crystal, method, remark, valence band offset ΔE_v (positive if lower in AlAs₀.₆₈₇₅P₀.₃₁₂₅) [eV]
In₀.₀₆₂₅Ga₀.₉₃₇₅As₀.₉₃₇₅P₀.₀₆₂₅–AlP₀.₃₁₂₅As₀.₆₈₇₅ heterointerface (substrate: AlAs₀.₂₅P₀.₇₅(001)), ML-HSE06 + SOC, this method failed a lab check, 0.8